Properties predicted by machine learning for materials that may not exist (not simulated directly):

1. a-LaO1.29N0.14 on a Si substrate: ML-r²SCAN with hybrid band edges (remark: a learned potential made the glass; this method failed a lab check) CBM of La1O1.29N0.14 relative to Si 1.31 eV